| Compound | Space group | Theory | Remark | Result |
|---|---|---|---|---|
| NaTi7N8 | No. 225 | ML-rev-vdW-DF2 | - | formation energy -1.8 eV per atom |
| As4P8S27 | No. 14 | ML-r2SCAN+rVV10 | - | shear modulus 8 GPa |
| Li2Co4B5 | Fmmm | ML-r²SCAN | - | ρ(300 K) 36 uOhm cm |
| amorphous Ga57S43 | - | ML-r2SCAN+rVV10 | a learned potential made the glass | mass per unit volume 4.1 g/cm^3 |